Crystal	Space group	Theory	Estimated dE_g/d ln V [eV]
Sr4Ti3CO12	P4/m	ML-DFT (r2SCAN)	-1.63